# Estimates from a network trained on simulations (not calculations)

Formula & Symmetry & Functional & Reflectance at 450 nm [%] \\
\hline
Al1 S2 Te1 Y4 & P2/m, no. 10 & ML-r2SCAN & 34 \\
Ag6 Mg1 Pd1 & P4/mmm, no. 123 & ML-r2SCAN & 62 \\
Pb1 S6 Ta3 & P6$_3$/mcm, no. 193 & ML-r2SCAN & 35 \\
RbRu4O8 & I4/m & ML-r2SCAN & 21 \\
Ru1 Y1 Zn1 & P$\bar{6}$2m, no. 189 & ML-r2SCAN & 60 \\
SrIn3Ga9Co6 & P4/mmm & ML-r2SCAN & 53 \\
Au6 Ca5 Ni1 & Immm, no. 71 & ML-r2SCAN & 53 \\
La12Cu6Al & Im-3 & ML-r2SCAN & 57 \\
Fe3 Mg3 Ni1 Pd2 & P$\bar{6}$2m, no. 189 & ML-r2SCAN & 55 \\
As3 Fe4 La2 Sc1 & Cmcm, no. 63 & ML-r2SCAN & 44 \\
Ga1 Rh3 Sc2 & P$\bar{3}$m1, no. 164 & ML-r2SCAN & 37 \\
In1 Mg1 Sn3 & Ama2, no. 40 & ML-r2SCAN & 67 \\